These calculated values have been blurred a little, so none is exact

compound; symmetry; case; functional; remark; result
Cu2O; Pn-3m; Cl_O-Cl_O pair; approximate HSE06; -; neutral-state association energy 1.95 eV
wurtzite GaN; -; complex of As replacing a N atom and Mn replacing a Ga atom; approximate HSE06; -; binding energy, neutral complex from neutral partners 0.29 eV
baddeleyite (ZrO2); -; extra, interstitial H atom paired with a H atom at an interstitial site; approximate HSE06; -; binding energy for H_i(-1) + H_i(+1) → H_i–H_i(0) 0.38 eV
zinc-blende BN; -; S_N-Si_B pair; approximate HSE06; -; energy gain upon S_N(+1) + Si_B(-1) → S_N–Si_B(0) 0.5 eV
monoclinic HfO2; -; tin substituting for hafnium next to interstitial copper; approximate HSE06; -; binding energy (positive if they attract) (between neutral defects) 1.01 eV
alpha-quartz SiO2; P3221; one B atom in place of a host Si atom next to an interstitial K atom; approximate HSE06; -; fixed-charge binding energy for B_Si(0) + K_i(+1) → B_Si–K_i(+1) 0.81 eV
zinc-blende GaAs; -; S on As's site next to S on As's site; approximate HSE06; -; binding energy at E_F = the valence band's top -0.11 eV
β-Ga2O3; -; O monovacancy and a single S atom replacing O side by side; approximate HSE06; "S_O–v_O(+6) may not be converged; the host may rearrange around S_O–v_O(+6); S_O(+4) may not be converged; the host may rearrange around S_O(+4)"; pair binding energy for a Fermi level at the host's own trapped hole's level -1.51 eV
HfZrO4; Pc; Si on Hf's site next to a vacancy of Hf, an ordered alloy; approximate HSE06; "the host may rearrange around Si_Hf–v_Hf(0); v_Hf(0) can rearrange into a lower defect; the host may rearrange around v_Hf(0); v_Hf can rearrange into a lower defect"; energy lowering upon pairing, Si_Hf(0) + v_Hf(0) → Si_Hf–v_Hf(0) 1.04 eV
diamond (C); -; complex of a C_i interstitial and interstitial H; approximate HSE06; -; neutral binding energy 3.95 eV
zinc-blende ZnS; -; Al on the Zn sublattice immediately neighbouring one H atom in an interstitial position; approximate HSE06; -; charge-neutral pair binding energy 2.83 eV
4H-SiC; P63mc; one Ge atom in place of a host Si atom adjacent to an interstitial H atom; approximate HSE06; -; complex binding energy, Ge_Si(0) + H_i(-1) → Ge_Si–H_i(-1) -0.34 eV
rock-salt MgO; -; F occupying one O site adjacent to H at an interstitial site; approximate HSE06; -; fixed-charge binding energy (q = 0) 2.08 eV
alpha-Al2O3; R-3c; Ge_Al-N_O complex; approximate HSE06; -; complex binding energy for total charge +1 0.59 eV